Task: estimate the ML-DFT (r2SCAN) result for the neutral Co vacancy in ordered CoIn<sub>0.5</sub>Ga<sub>1.5</sub> (P4/mmm, no. 123) (Co-rich).
Answer: formation energy 0.16 eV

Task: estimate the ML-DFT (r2SCAN) result for the neutral Be vacancy in BePO<sub>2</sub>N (Cm, no. 8) (Be-rich).
Answer: formation energy 8.05 eV

Task: estimate the ML-r2SCAN+rVV10 result for the neutral Te vacancy in ordered Mg<sub>0.25</sub>Zn<sub>0.75</sub>Te (P-4m2, no. 115) (Te-rich).
Answer: formation energy 3.54 eV

Task: estimate the ML-DFT (r2SCAN) result for the neutral P vacancy in Na<sub>3</sub>SnGe<sub>2</sub>P<sub>3</sub> (Cm, no. 8) (P-rich).
Answer: formation energy 1.71 eV